Approximate values: calculated results with some random noise added.

What does approximate r2SCAN give for the energy on the substitutional site in the interior of Ge relative to the main interface site of C_Ge or C_Si at the Ge/Si(001) interface (1.69 x 10^14 cm^-2)? 0.46 eV.
The value we adopt for the approximate r2SCAN Eb (positive if bound) for (Au_Si–Na_i) (q = 0) formed from Au_Si (q = -1) + Na_i (q = +1) of the complex formed by a Na interstitial and Au at a substitutional site in diamond cubic Si is 1.08 eV.
If approximate r²SCAN+rVV10 with HSE06 band edges is used for I41/amd ScPO4(100) on P63/mmc CuScO2(10-10), the resulting conduction band lineup (ScPO4 measured from CuScO2) is -0.8 eV.
The predicted rigid work of separation for a-HfO2 covered by crystalline AlV, interfacial oxygen 4.5 nm⁻² (remark: a learned potential made the glass), using approximate r2SCAN, is 2.9 J m-2.
Next is Ru interstitial migration in Y2O3 (#206, bixbyite, charge state +2) (remark: At the highest saddle the closed shell isn't the lowest electronic state; If the spin changes on the way, to 2 unpaired electrons, the barrier in r2SCAN could be as low as 3.00 eV; If the spin changes on the way, to 2 unpaired electrons, the barrier in HSE06 could be as low as 3.08 eV; If the spin changes on the way, to 4 unpaired electrons, the barrier in r2SCAN in the smaller cell could be as low as 3.35 eV), where approximate HSE06 puts the 3D migration barrier at about 3.8 eV.
Going by approximate HSE06, the energy of the highest saddle point for an impurity jump for diffusion of Y-site Si via Y vacancies in Y2O3 (#206, bixbyite, charge state -2) should be about 2.40 eV.
With approximate r²SCAN+rVV10 with HSE06 band edges, the valence band lineup (La2Pd2O5 measured from SrAl4O7) for the La2Pd2O5 (110) (P42/m)/SrAl4O7 (100) (C2/c) interface is about 1.54 eV.
The value we adopt for the approximate r²SCAN+rVV10 with HSE06 band edges conduction band lineup (GeH measured from MgPSe3) of a vertical GeH/MgPSe3 heterostructure of monolayers is 0.54 eV.
Here the 3D migration barrier for Na interstitial migration in LiTaO3 (#161, rhombohedral, charge state +1) is given by approximate r2SCAN as 2.19 eV.
According to approximate HSE06, the Eb (positive if bound) for (Cl_O–Si_Al) (q = 0) formed from Cl_O (q = +1) + Si_Al (q = -1) for Cl on O's site next to Si on Al's site in alpha-Al2O3 (R-3c) equals about 1.4 eV.
For the segregation energy normalised per defect for Cu Σ3(112) with substitutional S at the expanded GB site, the approximate r²SCAN (Ansatz, on a learned potential's structure, mesh ang: 24) value is -0.72 eV.
Within the approximate r2SCAN approximation, the E_seg (relative to bulk In0.25Ga0.75N) for Be in place of Ga or In at the interface of In0.25Ga0.75N on GaN(0001) (2.85×10¹⁴ per cm²) takes the value 0.1 eV.
